# Properties predicted by machine learning (not first-principles results)

non-crystalline Se0.59Ge0.26Te0.15 by ML-r²SCAN with HSE06's shift (remark: a learned potential made the glass; this method failed a lab check) -> predicted Tauc gap energy ET 1.34 eV
non-crystalline La0.95K0.05Ox by ML-r²SCAN with HSE06's shift (remark: a learned potential made the glass; this method failed a lab check) -> predicted Tauc gap energy ET 4.78 eV
non-crystalline ScBiOx (Sc:Bi = 74:26) by ML-r²SCAN with HSE06's shift (remark: a learned potential made the glass; this method failed a lab check) -> predicted Tauc gap energy ET 3.81 eV
non-crystalline Se0.72Ge0.24Ga0.04 by ML-r²SCAN with HSE06's shift (remark: a learned potential made the glass; this method failed a lab check) -> predicted Tauc gap energy ET 1.68 eV